Estimates, from a fitted model

# ML-estimated band gap [electron volts]; ML-estimated Young's modulus [gigapascals]; ML-estimated bulk modulus [GPa]; ML-estimated thermal conductivity k [W/mK]
Cd1 Cl6 Fe1 Na1: 2.70 24.2 22 1.44
Ag2 Ba3 Se8 Sn2: 1.62 48.1 39 0.497
F5 Fe1 H2 K2 O1: 3.57 39.4 32 1.66
Na0.8Rb0.2CrTe2: 0.61 51 36 1.31
As2 Ca1 Si1: 1.53 62 55 5.0
Sr0.9866Eu0.01Se: 3.90 70 48 6.3
Na1 O8 Pd6 Tb1 (Pm-3): 0.38 147 190 5.3
Pr1.9Nd0.1O3: 4.21 130 130 2.17
Mn2 O7 Se1 W1: 3.27 78 72 1.56
K8Ag3Bi3I2Cl18: 2.66 22.3 23 0.310
Zn0.2Cd0.8HClO: 4.29 48.2 45 1.52
LiMn0.9Zn0.1AsO4: 3.73 101 90 2.68
Ge2 S3 Se7 Tm4: 1.62 74 60 1.06
As2 Ce8 S15: 2.11 78 63 1.09
Ce0.95Al0.05In3S6: 1.18 68 62 0.95
Fe7.5Cr2.5H14Te: 1.18 128 100 5.5
CdCr1.88Yb0.12O4: 2.62 155 190 7.1
Gd2 Ir2 S7: 1.30 127 110 4.10
SiTe1.95Se0.05 (P42/mnm): 1.47 22.4 16 2.39
Cu0.85Ca0.15O: 1.19 91 120 3.36
I4 Se1 (P31c): 1.23 13.7 9 0.58
LiFe(IO3)4: 2.50 58 48 1.60
Tl0.79In0.9Sn0.21Se2: 1.61 34.5 26 0.405
CsHoZn0.97Cd0.03Se3: 2.50 41.4 27 0.91